Predictions of a model fitted to DFT (not first-principles results)

[ML-RPBE] orthorhombic Ba2Sc3In9Ag3Sn(015) surface in Amm2: RPBE adsorption energy of N = -0.8 eV